formula	space group	functional	first-moment Debye temperature [K]
CaF2	P4_2/mnm	ML-r²SCAN+U	465
Ca9HfNb4B2O24	F-43m	ML-r²SCAN	736
Lu2Pd2O5	P4_2/m	ML-r²SCAN	620
VMoO5F	C2	ML-r²SCAN+U	764
BiGaSeO6	P-31c	ML-r²SCAN	721
Ba2La(GeO3)3F	P2_1/m	ML-r²SCAN	634
TlTeCl	Pnnm	ML-r²SCAN+rVV10	171
Ba2ScSmTe5	Cmc2_1	ML-r²SCAN+rVV10	195
Li17LaTiBi5As3	P1	ML-r²SCAN	417
MgIn4Sb4Se	Pm	ML-r²SCAN+rVV10	245
BaCa5Zr3Ta3Mo6	C2/m	ML-r²SCAN	273
LiYTiS4	Imma	ML-r²SCAN	426